1. amorphous Si37Mg34Al29 oxide: ML-r²SCAN+rVV10 (remark: a learned potential made the glass) density (d) 2.8 g/cm3
2. PtAlGeIrTe₂ (P2₁/c), (100)-oriented surface, from the bulk band edges: ML-HSE06 ionisation energy 5.3 eV
3. junction between CaSnO₃ and KSbO₃ on LaGa₀.₅Sc₀.₅O₃(001): an ML model of a dielectric-dependent hybrid+SOC (remark: this method failed a lab check) conduction-band edge of KSbO₃ above that of CaSnO₃ -3.0 eV
4. Co(0001) on C-ended W2C(110) (ζ-Fe2N structure): ML-r²SCAN+rVV10 (remark: this method failed a lab check) interface separation energy 3.6 J/m^2
5. MnGaSbO₆ (I4̄2m): ML-r²SCAN+U and HSE06 total (electronic + ionic) dielectric constant 15
6. MgYScTiO₆ (Pc): ML-r2SCAN estimated band gap 3.9 eV
7. intermetallic Sc₂RhGa (P4/mmm): ML-r2SCAN estimated band gap 0.0 eV
8. 1L-WSi₂N₄ supported on Ru(101̄0): ML-r²SCAN+rVV10 energy per unit area to separate the interface into unrelaxed slabs 0.6 J/m^2